Surrogate-model predictions

According to estimated r²SCAN+rVV10, Im-3m Nb(110) on Fd-3m HfMo2(100) has a work of separation of 4.4 J/m².
At the estimated r²SCAN+rVV10 level, BaNb7O9(001) [P4/mmm] with a Cu(100) [Fm-3m] overlayer shows a work of separation of 1.3 J/m².
At the estimated r²SCAN+rVV10 level, GdAlO3(001) [Pnma] with a MgH2(100) [P4_2/mnm] overlayer shows a work of separation of 1.9 J/m².
At the estimated r²SCAN+rVV10 level, Ta3N5(110) [Cmcm] with a Cs2PtC2(10-10) [P-3m1] overlayer shows a work of separation of 0.8 J/m².
At the estimated r²SCAN+rVV10 level, P63/mmc Sr(10-10) on P3121 BeF2(10-11) (remark: this method failed a lab check: work of separation) shows a work of separation of 0.9 J/m².
At the estimated r²SCAN+rVV10 level, MgBe2N2(0001) [P-3m1] with a Sb2Te(0001) [P-3m1] overlayer (remark: this method failed a lab check: work of separation) shows a work of separation of 0.3 J/m².
According to estimated r²SCAN+rVV10, Pd4Se(110) [P-42_1c] with a Cr2AlC(0001) [P6_3/mmc] overlayer has a work of separation of 5.4 J/m².
According to estimated r²SCAN+rVV10, Immm V3B4(001) on Pm-3m AuZn(110) has a work of separation of 3.2 J/m².
According to estimated r²SCAN+rVV10, WSi2(110) covered by Sc(0001) (remark: this method has passed no lab check, and failed one on pairs that react) has a work of separation of 3.7 J/m².
According to estimated r²SCAN+rVV10, CuAu(110) [P4/mmm] with a Co2B(110) [I4/mcm] overlayer has a work of separation of 3.5 J/m².
At the estimated r²SCAN+rVV10 level, La2SiO5(100) covered by Pb(001) (remark: this method failed a lab check: a work of adhesion's change between two substrates) shows a work of separation of 0.6 J/m².
According to estimated r²SCAN+rVV10, TiSi2(111) [Fddd] with a Nb5Te4(110) [I4/m] overlayer has a work of separation of 0.9 J/m².
At the estimated r²SCAN+rVV10 level, AuSn(10-11) [P6_3/mmc] with a Mo3Te4(01-12) [R-3] overlayer shows a work of separation of 0.7 J/m².
According to estimated r²SCAN+rVV10, Si3N4(10-10) [P6_3/m] with a ScPt3(100) [Pm-3m] overlayer (remark: this method failed a lab check: work of separation) has a work of separation of 3 J/m².
At the estimated r²SCAN+rVV10 level, P21/m Nb2Se3(10-1) on I4/mmm NbGa3(101) shows a work of separation of 1 J/m².
At the estimated r²SCAN+rVV10 level, BaSiO3(001) [P2_12_12_1] with a TaN(11-20) [P-62m] overlayer (remark: this method failed a lab check: work of separation) shows a work of separation of 0.7 J/m².
According to estimated r²SCAN+rVV10, Ga2O3(01-12) [R-3c] with a Sr(0001) [P6_3/mmc] overlayer (remark: this method failed a lab check: work of separation) has a work of separation of 2.3 J/m².
According to estimated r²SCAN+rVV10, TiP2S6(110) [Fdd2] with a LaSn3(100) [Pm-3m] overlayer (remark: this method failed a lab check: work of separation) has a work of separation of 1.2 J/m².
According to estimated r²SCAN+rVV10, MgPSe3(0001) [R-3] with a CdF2(111) [Fm-3m] overlayer has a work of separation of 0.4 J/m².
At the estimated r²SCAN+rVV10 level, RbH(100) [Fm-3m] with a Lu(0001) [P6_3/mmc] overlayer (remark: this method failed a lab check: work of separation) shows a work of separation of 1 J/m².
According to estimated r²SCAN+rVV10, Sr4P2O(001) [I4/mmm] with a Zr3GeO8(001) [I-42m] overlayer has a work of separation of 1.3 J/m².
According to estimated r²SCAN+rVV10, CuBSe2(110) [I-42d] with a V3B2(100) [P4/mbm] overlayer (remark: this method failed a lab check: work of separation) has a work of separation of 3 J/m².
According to estimated r²SCAN+rVV10, TaRu(110) [P4/mmm] with a Zr3AlN(021) [Cmcm] overlayer has a work of separation of 4.4 J/m².
At the estimated r²SCAN+rVV10 level, MgTiO3(10−14) covered by Au(111) (remark: this method failed a lab check: a work of adhesion's change between two substrates) shows a work of separation of 0.7 J/m².
According to estimated r²SCAN+rVV10, TiSi(110) [Pnma] with a NbSb2(001) [C2/m] overlayer has a work of separation of 2.9 J/m².
At the estimated r²SCAN+rVV10 level, LaPt2(100) [Fd-3m] with a NiSb(10-10) [P6_3/mmc] overlayer shows a work of separation of 2.1 J/m².
According to estimated r²SCAN+rVV10, ZnS(111)B [F-43m] with a RbNdO2(0001) [R-3m] overlayer has a work of separation of 0.7 J/m².
At the estimated r²SCAN+rVV10 level, LaCd(110) [Pm-3m] with a HoTl(110) [Pm-3m] overlayer shows a work of separation of 2 J/m².
According to estimated r²SCAN+rVV10, Fm-3m Ir(111) on Pm-3m LaPd3(111) has a work of separation of 3.4 J/m².
At the estimated r²SCAN+rVV10 level, Pm-3m HoRh(100) on P4132 Ta3Al2C(110) shows a work of separation of 4.7 J/m².
According to estimated r²SCAN+rVV10, P21/c HfO2(111) on P212121 ZnO2H2(001) has a work of separation of 1.4 J/m².
At the estimated r²SCAN+rVV10 level, GeO2(100) [P4_2/mnm] with a V2C(010) [Pbcn] overlayer (remark: this method failed a lab check: work of separation) shows a work of separation of 3.2 J/m².